ML-r2SCAN predicts that Hf-doped hcp-Co at 750 K has a ΔG_seg (bulk → GB) of -0.67 eV.

ML-r2SCAN predicts that the Ni(Te) alloy at 400 K has a ΔG_seg (bulk → GB) of -0.95 eV.